Approximate values from a learned model for known or invented materials (not first-principles results):

crystal; space group; case; method; remark; result
Bi2DyS4I; C2/m; -; ML-r2SCAN+rVV10; -; hole mass 0.8 m_e
Mg6Au; Cmcm; (112)-oriented surface; ML-r2SCAN; -; work function 3.7 eV
B6O (10-11) [R-3m] with a MgPd (110) [Pm-3m] overlayer; -; -; ML-r2SCAN+rVV10 with HSE06 band edges; this method failed a lab check; electron barrier 1.4 eV
CdSnSbP; Cc; (101) surface; ML-RPBE; -; adsorption energy of H by RPBE -0.1 eV